Neural-network predictions for known or invented materials (not calculations):

Sr12Tl23SbO48 (space group Cm)
functional: ML-r²SCAN
formation energy: -1.56 eV per atom

Ti₃Sr₃O₇ (space group P4/mmm, #123)
functional: ML-r2SCAN+U
bulk modulus: 137 GPa

amorphous La₅₉Ca₃₆B₅ alloy (at.%)
functional: ML-r²SCAN
remark: a learned potential made the glass
density: 4.23 g/cm³

BeCu contact to CdSe(0001̄)
functional: ML-r²SCAN
interface energy: 0.89 J/m²

a-(ZnO)₀.₇₄₇(Na₂O)₀.₁₂(Ga₂O₃)₀.₀₈₄(SnO₂)₀.₀₄₈
functional: ML-r²SCAN
remark: a learned potential made the glass
static dielectric constant: 11.3

monolayer HfSe2 on Cd(10-10)
functional: ML-r2SCAN+rVV10
unrelaxed work of separation: 0.43 J/m²

NbO(PO₄) (niobium oxyphosphate) (space group I4̄m2, #119)
functional: ML-r²SCAN
electronic permittivity by r2SCAN: 3.95

Cu₂Sr₃Sb₄ (space group C2/m, #12)
functional: ML-PBEsol + SOC
resistivity at 300 K: 70 μΩ cm